# Estimates from a network trained on simulations for known or invented materials (not simulated directly)

ML-r2SCAN on a learned potential's paths run on tetragonal Cr3CoRh4 in I4/mmm, V(Co) migration, path: the easiest finished: migration energy = 1.38 eV
ML-r2SCAN with hybrid band edges run on HfxSn1−xO2 (x = 0.7)/Ge7Sn interface (remark: a learned potential made the glass; this method failed a lab check) finished: electron injection barrier = 1.96 eV